Rough figures, taken from calculations and perturbed at random.

For antimony occupying the phosphorus site at the boundary between the In0.5Al0.5P layer and the underlying In0.5Ga0.5P(001) (impurity sheet density 1.55×10¹⁴ cm⁻²), the segregation energy (from the interior of In0.5Al0.5P) at the approximate DFT-HSE06 level of theory is about -0.15 eV.
For a system consisting of Sc in place of Al or Ga at the interface of Al0.25Ga0.75N on GaN(0001) (2.85×10¹⁴ per cm²), the approximate DFT-HSE06 segregation energy (from the interior of GaN) is about 0.0 eV.
As for O in place of As at the interface of AlAs on GaAs(001) (1.56×10¹⁴ per cm²) (remark: a nearly equal site gives another shift), the segregation energy (from the interior of GaAs) with approximate DFT-r2SCAN comes out at about -1.01 eV.
In approximate DFT-r2SCAN, the segregation energy (from the interior of GaAs) associated with the Si-on-Ga or Si-on-In substitutional defect at the interface of In0.5Ga0.5P on (001) GaAs (impurity sheet density 1.56×10¹⁴ cm⁻²) is -0.13 eV.
Property: segregation energy (from the interior of Si0.5Ge0.5); system: interstitial Li at the Si0.5Ge0.5/Si(001) interface (impurity sheet density 1.69×10¹⁴ cm⁻²) (remark: the alloy is an ordered stand-in); approximate DFT-HSE06 value: -0.04 eV.
Density functional theory with approximate DFT-HSE06 puts the segregation energy (from the interior of Ge) for Na as an interstitial at the interface of GaAs on Ge(001) (1.55×10¹⁴ per cm²) at -0.04 eV.
The entry for an interfacial P_Ge or P_Si defect in the Ge/Si(001) heterostructure (impurity sheet density 0.84×10¹⁴ cm⁻²) records the approximate DFT-r2SCAN segregation energy (from the interior of Si) as about 0.03 eV.
Result for beryllium occupying germanium or silicon sites at the interface of silicon grown on (001)-oriented Si0.75Ge0.25 (impurity sheet density 1.66×10¹⁴ cm⁻²) (remark: the alloy is an ordered stand-in), approximate DFT-r2SCAN level, segregation energy (from the interior of Si0.75Ge0.25): about 0.05 eV.
